Values estimated by a neural network for known or invented materials (not first-principles results):

[ML-r2SCAN+rVV10] CaP4 (11-1) surface (P21/c, No. 14), from the bulk band edges: ionization potential (IP) = 4.2 eV
[ML-DFT-r2SCAN] Nb3Pt4Bi2Sb2 (I-42m), (001) surface, from the bulk band edges: ionization potential (IP) = 4.6 eV
[ML-DFT-HSE06] CoGeSe (101) surface (P21, No. 4), from the bulk band edges: ionization potential (IP) = 5.3 eV
[ML-DFT-HSE06] AsBaF5 (100) surface (Pbcm, No. 57), from the bulk band edges: ionization potential (IP) = 8.0 eV
[ML-DFT-r2SCAN] GaS5Sr2Y (010) surface (Cmc21, No. 36), from the bulk band edges: ionization potential (IP) = 6.7 eV
[ML-DFT-HSE06] Cl4Cs2Mg (100) surface (Pbam, No. 55), from the bulk band edges: ionization potential (IP) = 6.9 eV
[ML-DFT-HSE06] AlF6In (01-12) surface (R-3, No. 148), from the bulk band edges: ionization potential (IP) = 12.1 eV
[ML-DFT-HSE06] CdF18Ir3Mg2 (10-12) surface (P-31c, No. 163), from the bulk band edges: ionization potential (IP) = 8.8 eV
[ML-DFT-HSE06] Be2ZnH6 (P-3m1), (01-11) surface, from the bulk band edges: ionization potential (IP) = 7.2 eV
[ML-DFT-r2SCAN] ScAgOS (P4/nmm), (113) surface, from the bulk band edges: ionization potential (IP) = 5.2 eV
[ML-DFT-HSE06] HfO4Si (110) surface (F-43m, No. 216), from the bulk band edges: ionization potential (IP) = 9.8 eV
[ML-DFT-r2SCAN] BaGd2O5Pt (201) surface (P4/mbm, No. 127), from the bulk band edges: ionization potential (IP) = 4.3 eV